Within ML-HSE06 on a learned potential's paths, S vacancy migration in Ca1 Rh2 S4 [P2/m] (ion charge: -2, path: the easiest) is found to have a migration barrier of 1.39 eV.

Within ML-r²SCAN on a learned potential's paths, Si interstitial migration in In1 Sc2 Si3 [C222₁] (path: the easiest) is found to have a migration barrier of 0.46 eV.

Ba vacancy migration in Ba1 Gd2 O4 [Pnma] (ion charge: 2, path: the easiest) was studied in ML-HSE06 on a learned potential's paths, where its migration barrier equals 0.69 eV.

Ba vacancy migration in Ba2 F2 Mg2 O1 Se2 [I4/mmm] (ion charge: 2, path: the easiest) was studied in ML-r²SCAN on a learned potential's paths, where its migration barrier equals 1.97 eV.

Within ML-r²SCAN on a learned potential's paths, Ag migration by the vacancy mechanism in KAg5 [P6/mmm] (path: the easiest) is found to have a migration barrier of 0.52 eV.

Within ML-HSE06 on a learned potential's paths, Hf migration by the vacancy mechanism in KBaHfWO5N [Imm2] (charge: 1, path: the easiest) is found to have a migration barrier of 3.31 eV.

Within ML-HSE06 on a learned potential's paths, S vacancy migration in magnesium sulphide [P6₃mc] (ion charge: -2, path: the easiest) is found to have a migration barrier of 1.32 eV.

O migration by the interstitial mechanism in Ho6Cr2Fe4O21 [P-1] (charge: -2, path: the easiest) was studied in ML-HSE06 on a learned potential's paths, where its migration barrier equals 1.04 eV.